Approximate values: calculated results with some random noise added.

Method: approximate r²SCAN with hybrid band edges; property: hole barrier height; structure: the a-Al₀.₆Be₀.₄O₁.₃–GaN interface (remark: a learned potential made the glass); value: 1.80 eV.
In the case of Pm-3m NbRh3(111) on R-3m MgB9N(0001) (remark: this method failed a lab check: a barrier's change between two metals on one substrate), the p-type barrier height from approximate r²SCAN+rVV10 with HSE06 band edges is about 1.5 eV.
Within the approximate r²SCAN with HSE06 band edges approximation, the p-type barrier height for TaSi2 on Si(110), with segregated Pt (remark: this method failed its lab check) takes the value about 0.94 eV.
The short answer is that the approximate r²SCAN+rVV10 with HSE06 band edges p-type barrier height for an Ag (111) contact to 1L HfSe₂ (remark: this method failed a lab check: a barrier's change between two contacts, against spectra) is 1.73 eV.
Q: What is the approximate r²SCAN with HSE06 band edges p-type barrier height for Ti₂AlC on a GaSb (110) substrate (remark: this method failed a lab check: a barrier's change between two contacts on one III–V crystal; this method failed a lab check: a barrier's change between two nitrides or other such compounds on Si or Ge)? A: about -0.09 eV.
The p-type barrier height for a film of tetragonal SrNb₄O₆ (001) on half-Heusler HoNiSb (100) (remark: this method failed a lab check: a barrier's change between two metals on one substrate; 4f levels left out), according to approximate r²SCAN+rVV10 with HSE06 band edges, is about 0.24 eV.
The value we adopt for the approximate r²SCAN+rVV10 with HSE06 band edges p-type barrier height of a film of orthorhombic Ni₃B (001) on monoclinic HgCdO₂ (100) (remark: this method failed a lab check: a barrier's change between two metals on one substrate) is about 1.57 eV.
The approximate r²SCAN+rVV10 with HSE06 band edges functional places the p-type barrier height for a film of hcp Tl (0001) on orthorhombic SnS (100) (remark: this method failed a lab check: a barrier's change between two metals on one substrate) at about 0.6 eV.
Result for HfN on H-terminated diamond(111) (remark: this method failed its lab check), approximate r²SCAN with HSE06 band edges level, p-type barrier height: about 0.93 eV.
The approximate r²SCAN+rVV10 with HSE06 band edges result for the p-type barrier height of a film of orthorhombic Nb₃B₄ (001) on cubic RuSi (110) (remark: this method failed a lab check: a barrier's change between two metals on one substrate) is 0.20 eV.
The approximate r²SCAN with HSE06 band edges prediction for the p-type barrier height of ScPd₂Ga on a Ga₂AsSb (001) substrate (remark: this method failed its lab check) is about 0.5 eV.
According to approximate r²SCAN with HSE06 band edges, the p-type barrier height for ErPt2 on diamond(001) (remark: this method failed its lab check; 4f levels left out) equals about 1.25 eV.
This section concerns HfNi₂Si₂ on an AlGaN₂ (0001) substrate (remark: this method failed its lab check), whose p-type barrier height in approximate r²SCAN with HSE06 band edges is 2.96 eV.
The approximate r²SCAN+rVV10 with HSE06 band edges functional places the p-type barrier height for a film of NaCl-type ThGe (100) on orthorhombic BaZnF₄ (010) (remark: this method failed a lab check: a barrier's change between two metals on one substrate) at 6.56 eV.
The table lists the approximate r²SCAN with HSE06 band edges p-type barrier height for crystalline Ir3Ru on amorphous ZrO2 with 4.5 O/nm² between them (remark: a learned potential made the glass; doubtful) as 2.9 eV.
If approximate r²SCAN with HSE06 band edges is used for BaSi₆ on a Si (100) substrate, with interfacial Be (remark: this method failed its lab check), the resulting p-type barrier height is about 0.68 eV.
Entry for Mo3Ag on amorphous Al2O3 (remark: a learned potential made the glass; doubtful): approximate r²SCAN with HSE06 band edges p-type barrier height = about 4.2 eV.
